Estimated by a model fitted to DFT

{"compound": "4H-SiC", "system": "Zn–Pt defect pair (Zn_{C}–Pt_{Si})", "method": "surrogate DFT-HSE06", "remark": "shallow levels aren't counted", "transition level ε(0/-) measured from the VBM [eV]": 1.47}
{"compound": "α-Al2O3", "space_group": "R-3c", "system": "Fe on Al's site next to interstitial O", "method": "ML-predicted DFT-HSE06", "remark": "shallow levels aren't counted", "transition level ε(0/-) measured from the VBM [eV]": 3.89}
{"compound": "alpha-quartz GeO2", "system": "Li–Li defect pair (Li_{i}–Li_{Ge})", "method": "ML-DFT-HSE06", "remark": "shallow levels aren't counted", "transition level ε(+/0) measured from the VBM [eV]": 0.97}
{"compound": "m-HfO2", "system": "Sc–Be defect pair (Sc_{Hf}–Be_{Hf})", "method": "ML-estimated DFT-HSE06", "remark": "shallow levels aren't counted", "transition level ε(0/-) measured from the VBM [eV]": 1.04}
{"compound": "sinoite (Si2N2O)", "system": "N–Ga defect pair (N_{O}–Ga_{N})", "method": "ML-DFT-HSE06", "remark": "shallow levels aren't counted", "transition level ε(3+/2+) measured from the VBM [eV]": 0.2}
{"compound": "α-quartz SiO2", "space_group": "#154", "system": "Ga–B defect pair (Ga_{O}–B_{Si})", "method": "estimated DFT-HSE06", "remark": "shallow levels aren't counted", "transition level ε(+/0) measured from the VBM [eV]": 3.42}
{"compound": "anatase TiO2", "space_group": "I41/amd", "system": "Sb on Ti's site next to Y on Ti's site", "method": "ML-predicted DFT-HSE06", "remark": "shallow levels aren't counted", "transition level ε(2+/+) measured from the VBM [eV]": 0.85}
{"compound": "cubic GaAs", "system": "Nb–N defect pair (Nb_{Ga}–N_{As})", "method": "surrogate DFT-HSE06", "remark": "shallow levels aren't counted", "transition level ε(+/0) measured from the VBM [eV]": 0.44}
{"compound": "diamond cubic Si", "system": "N–Zn defect pair (N_{i}–Zn_{Si})", "method": "ML-DFT-HSE06", "remark": "shallow levels aren't counted", "transition level ε(0/-) measured from the VBM [eV]": 0.48}
{"compound": "wurtzite GaN", "system": "Cl–Ti defect pair (Cl_{i}–Ti_{Ga})", "method": "ML-estimated DFT-HSE06", "remark": "shallow levels aren't counted", "transition level ε(+/0) measured from the VBM [eV]": 2.09}
{"compound": "wurtzite AlN", "space_group": "#186", "system": "Sn–Mo defect pair (Sn_{Al}–Mo_{Al})", "method": "ML-predicted DFT-HSE06", "remark": "shallow levels aren't counted", "transition level ε(+/0) measured from the VBM [eV]": 4}
{"compound": "hexagonal La2O3", "system": "Cr–Hf defect pair (Cr_{i}–Hf_{La})", "method": "ML-predicted DFT-HSE06", "remark": "shallow levels aren't counted", "transition level ε(0/-) measured from the VBM [eV]": 4.75}
{"compound": "beta-Si3N4", "space_group": "#176", "system": "Ca–B defect pair (Ca_{Si}–B_{Si})", "method": "estimated DFT-HSE06", "remark": "shallow levels aren't counted", "transition level ε(2-/3-) measured from the VBM [eV]": 2.99}
{"compound": "CuAu-I ordered InGaAs2", "space_group": "P-4m2", "system": "Sc on Ga's site next to interstitial N, an ordered alloy", "method": "estimated DFT-HSE06", "remark": "shallow levels aren't counted", "transition level ε(+/0) measured from the VBM [eV]": 0.24}